Surrogate-model predictions (not simulated directly):

[ML-r2SCAN] tetragonal SrAuAl6 (#123): plasma energy ħω_p = 4.58 eV
[ML-r2SCAN] Sr2Y3Al25Ni10 (I4/mmm): plasma energy ħω_p = 3.32 eV
[ML-r2SCAN] orthorhombic Sr2CdScO5 (#36): plasma energy ħω_p = 1.10 eV
[ML-r2SCAN] cubic ZrO (#225): plasma energy ħω_p = 7.49 eV
[ML-r2SCAN+rVV10] orthorhombic TaPdTe5 (#63): plasma energy ħω_p = 3.22 eV
[ML-r2SCAN] orthorhombic YMg6Zr3Cu4 (#25): plasma energy ħω_p = 2.64 eV
[ML-r2SCAN] hexagonal FeP (#194): plasma energy ħω_p = 2.56 eV
[ML-r2SCAN] V4Ge2N (Pbam): plasma energy ħω_p = 2.61 eV
[ML-r2SCAN] monoclinic Ba8Au2Si (#8): plasma energy ħω_p = 1.10 eV
[ML-r2SCAN] TaVMnRu (P-1): plasma energy ħω_p = 3.26 eV
[ML-r2SCAN] FeCoNi6 (Fm-3m): plasma energy ħω_p = 6.54 eV
[ML-r2SCAN] tetragonal Mn6Si16Ni2PdW6 (#115): plasma energy ħω_p = 2.00 eV
[ML-r2SCAN] monoclinic Te2Ag7Zn2 (#12): plasma energy ħω_p = 4.02 eV
[ML-r2SCAN] Ti4AlC3 (P63/mmc): plasma energy ħω_p = 2.93 eV
[ML-r2SCAN] orthorhombic La5Pt6 (#65): r2SCAN plasma frequency = 3.61 eV
[ML-r2SCAN] orthorhombic YMg17Zn11Ga (#38): plasma energy ħω_p = 4.12 eV